Estimates for ideal, clean interfaces

When BaNb2O6(010)/AlSb(110) is calculated with ML-predicted r2SCAN+rVV10, the work of separation is 1.04 J/m2.
We ran ML-predicted r2SCAN+rVV10 on Ta(110)/TaN(10-10) (P-6m2) and found that its work of separation is 4.07 J/m2.